Estimates, from a fitted model

Here we consider K1.8Na0.2CeP2O8 (P21/c), which has an ML-estimated band-gap energy of 2.4 eV.